Crystal & Space group & Theory & R at λ = 550 nm [%] \\
\hline
NiSi$_{3}$ & P4/mmm, No. 123 & ML-DFT-r2SCAN & 55.7 \\
TiFeSc & Cmcm, No. 63 & ML-DFT-r2SCAN & 52.4 \\
Pt$_{5}$Sc$_{6}$Ge & P2/m, No. 10 & ML-DFT-r2SCAN & 42.5 \\
Y3Se4 & I-43d & ML-r2SCAN+rVV10 & 19.6 \\